Provenance: each value below was estimated by a machine-learned model emulating the named method, and none was calculated or measured. Some random noise has been added.

If estimated r2SCAN is used for the Rh(111)/tetragonal zirconia-type HfO2(001) junction incorporating 11.8 atoms/nm² of B (remark: not checked against measurements), the resulting interfacial work of separation (both surfaces relaxed, impurity retained by the one that binds it more strongly) is 1.81 J/m².
The estimated r2SCAN+rVV10 relaxed work of separation (impurity left on the energetically preferred surface) for In(101) on molybdenum disilicide-type WSi2(001) with 3.6 Cl atoms per square nanometre where the two meet (remark: this method has passed no lab check, and failed one on pairs that react) is 1.04 J/m2.
Density functional theory with estimated r2SCAN+rVV10 puts the work of separation after relaxation for the TiN(001)/tetragonal zirconia-type HfO2(101) interface after the addition of 4.5 atoms/nm² of F (remark: this method failed a lab check: a work of adhesion's change between two substrates) at 1.4 J/m2.
Next is anti-anatase-type Mo2N(001) covered first with an amount of O equivalent to 3/4 ML and then with Cu(001) (remark: this method has passed no lab check, and failed one on pairs that react), where estimated r2SCAN+rVV10 puts the relaxed work of adhesion at 2.2 J/m2.
In this work, the relaxed work of adhesion for Au(111)/AlF3(01-12) (rhombohedral trifluoride structure) with an amount of N equivalent to 0.30 ML between film and substrate (remark: this method failed a lab check: a work of adhesion's change between two substrates) at the estimated r2SCAN+rVV10 level is about 0.4 J/m2.
For reference, the estimated r2SCAN work of adhesion (energy per area to part the interface into relaxed surfaces, leaving the impurity where the energy is lower) for a film of Rh(111) on WO3(010) (monoclinic tungsten trioxide structure) with 3.6 atoms of F per square nanometre at the interface (remark: not checked against measurements) is 1.0 J/m².
Estimated r2SCAN predicts the relaxed work of separation (impurity left on the energetically preferred surface) for the Nb(110)/NaCl(110) (rock salt structure) boundary decorated with 4.6 atoms of H per square nanometre (remark: not checked against measurements) to be about 0.47 J/m².
